| Compound | Space group | System | Functional | Remark | Result |
|---|---|---|---|---|---|
| CdAu(SeO3)2 | C2/m | - | ML-r²SCAN | - | DOS effective mass m*_DOS (holes) 10.8 m₀ |
| rhombohedral Zr4Ga3Te9Rh2 | R-3m | - | ML-r²SCAN | - | worst-axis ρ0λ 132 ×10⁻¹⁶ Ω m² |
| monoclinic CsCu2H3P2O8F2 | C2/m | - | ML-r²SCAN+U | - | volume magnetization μ0M 0.028 T |
| orthorhombic KPO3 | P2_12_12_1 | - | ML-r²SCAN | - | estimated minimum direct band gap 5.99 eV |
| tetragonal BaPt2FeSn | I-4m2 | - | ML-r²SCAN | - | ΔEf with SOC -0.58 eV/atom |
| monoclinic As2S3 | P2_1/c | substitutional Se impurity at the As site | ML-r²SCAN+rVV10 with HSE06 band edges | further charges may be stable | (+1/0) level's depth below the conduction band minimum 1.40 eV |
| Y4P2S | R-3m | - | ML-r²SCAN+rVV10 | - | magnetic moment per atom 0.002 μB/atom |
| tetragonal YRh5Si4 | P4/mmm | - | ML-r²SCAN | - | transverse sound velocity 3.35 km/s |